Surrogate-model predictions

## I4/mmm Th2N2Te(101) on Pnma BaCu2S2(101)
estimated r2SCAN+rVV10 results
separation work: 1.11 J/m²

## cubic Mg₂Ge(111) grown on tetragonal Bi₂O₂Te(103)
estimated r2SCAN+rVV10 results
separation work: 1.05 J/m²

## orthorhombic V₃B₄(110) grown on hexagonal VP(101̄0)
estimated r2SCAN+rVV10 results
separation work: 3.09 J/m²

## cubic LaPb₃(111) grown on ferroelectric orthorhombic HfO₂(100)
estimated r2SCAN+rVV10 results
remark: this method failed a lab check: work of separation
separation work: 0.86 J/m²

## rock-salt KH(100) grown on tetragonal LaOCl(001)
estimated r2SCAN+rVV10 results
separation work: 0.26 J/m²

## rhombohedral MoS₂(0001) grown on rhombohedral BiAlO₃(112̄0)
estimated r2SCAN+rVV10 results
separation work: 0.41 J/m²

## monoclinic InTaO₄(010) grown on tetragonal NiSi₃P₄(102)
estimated r2SCAN+rVV10 results
separation work: 1.36 J/m²

## orthorhombic Sr₂SnS₄(010) grown on orthorhombic KNbO₃(010)
estimated r2SCAN+rVV10 results
separation work: 0.98 J/m²

## cubic TmAu(111) grown on cubic LaB₆(111)
estimated r2SCAN+rVV10 results
separation work: 2.06 J/m²

## fcc Pd(110) grown on orthorhombic TiSi(110)
estimated r2SCAN+rVV10 results
separation work: 3.94 J/m²

## tetragonal Mo₅Si₃(110) grown on antifluorite Rh₂P(110)
estimated r2SCAN+rVV10 results
separation work: 3.59 J/m²

## monoclinic BiVO₄(111̄) grown on orthorhombic AgCu₂PS₄(010)
estimated r2SCAN+rVV10 results
separation work: 0.45 J/m²